Machine-learning estimates, not calculations

When Fm-3m K2S(111) on P63mc CdSe(0001)A is calculated with ML-predicted r2SCAN+rVV10, the work of separation is 0.43 J/m².

We ran ML-predicted r2SCAN+rVV10 on Pm-3m YbHg(100) on I4/mmm SrO2(001) (remark: this method failed a lab check: work of separation) and found that its work of separation is 7.38 J/m².